Estimated by a model fitted to DFT

| compound | theory | ideal work of separation [J/m^2] |
|---|---|---|
| orthorhombic RuSb₂(110) on perovskite YScO₃(001) | ML-estimated r²SCAN+rVV10 | 0.8 |
| cubic YMg(100) on cubic Nb₃Ge(111) | ML-estimated r²SCAN+rVV10 | 2.83 |
| tetragonal V₃B₂(201) on tetragonal MnGa(001) | ML-estimated r²SCAN+rVV10 | 4.5 |
| tetragonal CdSiAs₂(110) on monoclinic LaVO₄(010) | ML-estimated r²SCAN+rVV10 | 0.91 |